Rough figures, taken from calculations and perturbed at random.

For the GaAs/In0.0625Al0.1875Ga0.75As interface on GaAs(001), we find the approximate HSE06 with spin–orbit coupling conduction band offset ΔE_c (positive if lower in GaAs) to be about 0.18 eV.
In the approximate r²SCAN description of O_N at the Al0.25Ga0.75N/GaN(0001) interface (2.85×10¹⁴ cm⁻²), the segregation energy from bulk GaN is 0.1 eV.
As for the (Ge_Zr–N_O) defect complex in monoclinic zirconia (P21/c), the trap level E_t − E_v (3+/4+) with approximate HSE comes out at 0.70 eV.
The rigid work of separation obtained with approximate r²SCAN+rVV10 for monolayer ZrSe2 on Pt(110) (remark: the sheet didn't stay whole) is 2.18 J m-2.
Our approximate r²SCAN estimate of the relative energy when substituting for Si in the first Si atomic layer (main interface site = 0) for a substitutional Sn impurity (Ge or Si site) at the Ge-on-Si(110) interface (1.59×10¹⁴ cm⁻²) is 0.01 eV.
This section concerns H as an interstitial at the interface of Ge on Si(001) (1.69×10¹⁴ per cm²), whose ΔE_seg (bulk Si → interface) in approximate HSE is -0.07 eV.
According to approximate HSE, the association energy for B_Si⁻ + Li_i⁺ ⇌ (B_Si–Li_i)⁰ (energy cost of separating the pair) for the (B_Si–Li_i) defect complex in silicon equals 0.26 eV.
For the Ti0.7Ca0.3O1.7/Si3Ge interface (remark: a learned potential made the glass; this method failed its lab check), the conduction band discontinuity (Ti0.7Ca0.3O1.7 relative to Si3Ge) expected from approximate r²SCAN with hybrid band edges is about 1.2 eV.
The table lists the approximate HSE migration barrier for 3D diffusion for vacancy-assisted diffusion of substitutional phosphorus on arsenic sites in zinc-blende boron arsenide (1+ charge state) (remark: r2SCAN's barrier changed by +0.53 eV from the smaller supercell to the larger, so it may not be converged in the cell's size; The final single points moved r2SCAN's barrier by -0.16 eV, so it depends on the k-points, or on which electronic state a run finds; In r2SCAN the search met a form with two or more host atoms on other elements' sites, 4.3 eV under the path's top; In r2SCAN a state with 2 unpaired electrons is lower at the lowest form or the saddle, and no path was calculated in it) as about 5.7 eV.
Going by approximate HSE, the metastable trap depth E_c − E_t (−/0) for the (Y_La–H_i) defect complex in hexagonal lanthanum oxide (P-3m1) should be about 3.5 eV.
Approximate r²SCAN puts the migration barrier for 3D diffusion for vacancy-assisted diffusion of substitutional carbon on oxygen sites in magnesium oxide (2- charge state) at 4.66 eV.
The approximate HSE prediction for the segregation energy from bulk Al0.25Ga0.75N of Te_N at the Al0.25Ga0.75N/GaN(0001) interface (2.85×10¹⁴ cm⁻²) is -0.27 eV.
Method: approximate r²SCAN; property: migration barrier for 3D diffusion; structure: Fe migration by the vacancy mechanism in In2O3 (Ia-3, bixbyite, on In's site, paired with a vacancy of In, charge -3, unpaired electrons: 5); value: 1.78 eV.
For O replacing As or P at the interface of In0.5Ga0.5As grown on InP(001) (1.43×10¹⁴ cm⁻²), the substitutional impurity energy on the phosphorus site in the second atomic plane of InP, referenced to the principal interface site at the approximate HSE level of theory is 0.00 eV.
Here the ΔE_seg (bulk Ge → interface) for a substitutional In impurity (Ge or Si site) at the Ge-on-Si(001) interface (1.69×10¹⁴ cm⁻²) is given by approximate r²SCAN as 0.1 eV.
Question: For the ZnTe/AlGaSb (6.25% Al) interface on InAs(110), what is the valence band offset ΔE_v (positive if lower in Al0.0625Ga0.9375Sb) in approximate HSE06 with spin–orbit coupling? Answer: -0.9 eV.
We report the approximate r²SCAN minimum energy found with respect to the nearest pair for charge -3 and defect–defect distance 3.32 Å for the (F_O–V_Si) defect complex in tetragonal zirconium silicate (I41/amd) (remark: F_O–v_Si can rearrange into a lower defect) as about 2.08 eV.
System: Te in place of As at the interface of Al0.25Ga0.75As on GaAs(001) (1.56×10¹⁴ per cm²); functional: approximate r²SCAN; substitutional impurity energy on the arsenic site in the second atomic plane of GaAs, referenced to the principal interface site: 0.02 eV.
